Task: estimate the ML-r2SCAN result for TaHf2Si6 (C222) (remark: probably metallic, and in good metals electrons carry most of the heat).
Answer: minimum lattice thermal conductivity 1.28 W/mK